Estimates for ideal, clean interfaces

Q: What does estimated r2SCAN+rVV10 give for R-3m LiRhO2(10-14) with a F-43m ZnTe(100) overlayer?
A: The W_sep is 1.1 J/m².

Q: What does estimated r2SCAN+rVV10 give for I-42d CuGaSe2(110) with a Cmcm NbB(001) overlayer (remark: this method failed a lab check: work of separation)?
A: The W_sep is 2 J/m².

Q: What does estimated r2SCAN+rVV10 give for Cmmm Ta5B6(010) with a P4_2/mnm Ti2N(210) overlayer?
A: The W_sep is 4.8 J/m².

Q: What does estimated r2SCAN+rVV10 give for Pm-3m ScAl3(111) with a Pmmn Cu3Al(100) overlayer?
A: The W_sep is 2.7 J/m².

Task: estimate the estimated r2SCAN+rVV10 result for Ca(001) on HfSi(111) (FeB structure) (remark: this method has passed no lab check, and failed one on pairs that react).
Answer: W_sep 1.7 J/m²

Task: estimate the estimated r2SCAN+rVV10 result for P6_3/mmc Ta4AlC3(0001) with a Pm-3n Nb3Te(110) overlayer.
Answer: W_sep 4.4 J/m²

Q: What does estimated r2SCAN+rVV10 give for Pnma SrNbO3(010) with a Fm-3m Al(111) overlayer?
A: The W_sep is 1.5 J/m².

Task: estimate the estimated r2SCAN+rVV10 result for F-43m NiMnSb(110) on R3m BaTiO3(11-20) (remark: this method failed a lab check: work of separation).
Answer: W_sep 1.8 J/m²